Learned estimates of DFT results.

ML-DFT-r2SCAN run on Cs3AsTe3 (C2/m) finished: ε(0) = 9